Estimated by a model fitted to DFT

Calculations on a film of rhombohedral Ti2O3(01-12) on hexagonal MoP(0001) with ML-r²SCAN+rVV10 yield a work of separation W_sep of 3.2 J m⁻². Calculations on Pt(001)/W5Si3-structured Mo5Si3(101) with ML-r²SCAN+rVV10 (remark: this method has passed no lab check, and failed one on pairs that react) yield a work of separation W_sep of 4.7 J m⁻². With ML-r²SCAN+rVV10, we obtain for a film of hexagonal Dy(0001) on cubic FeSi(100) (remark: this method failed a lab check: work of separation) a work of separation W_sep of 3.8 J m⁻². Calculations on a film of monoclinic Nb6C5(11-1) on cubic Ir(111) with ML-r²SCAN+rVV10 yield a work of separation W_sep of 4.2 J m⁻². Calculations on a film of cubic Po(100) on cubic SrTiO3(110) with ML-r²SCAN+rVV10 (remark: this method failed a lab check: work of separation) yield a work of separation W_sep of 0.5 J m⁻². With ML-r²SCAN+rVV10, we obtain for a film of orthorhombic Si2CN4(100) on cubic SrCl2(111) a work of separation W_sep of 0.6 J m⁻². With ML-r²SCAN+rVV10, we obtain for a film of orthorhombic Y3Ge5(001) on cubic ErMg(110) a work of separation W_sep of 2.3 J m⁻². Calculations on a film of rhombohedral PdCoO2(0001) on hexagonal NbSi2(10-10) with ML-r²SCAN+rVV10 yield a work of separation W_sep of 5.1 J m⁻². Calculations on a film of hexagonal PdTe(0001) on cubic Cs2SnCl6(100) with ML-r²SCAN+rVV10 (remark: this method failed a lab check: work of separation) yield a work of separation W_sep of 0.1 J m⁻². Calculations on a film of TaN(11-20) [P-62m] on tetragonal TiAl(110) with ML-r²SCAN+rVV10 yield a work of separation W_sep of 3.6 J m⁻². With ML-r²SCAN+rVV10, we obtain for a film of cubic TiN(100) on monoclinic As2S3(010) (remark: this method failed a lab check: work of separation) a work of separation W_sep of 0.7 J m⁻². Calculations on Fm-3m Pb(111) on Pnma IrGe(011) with ML-r²SCAN+rVV10 yield a work of separation W_sep of 1.6 J m⁻².